# Approximate values from a learned model for possibly hypothetical materials

Cs₂Rb₄O in I4/mmm by ML-DFT-PBEsol → bulk modulus 8.0 GPa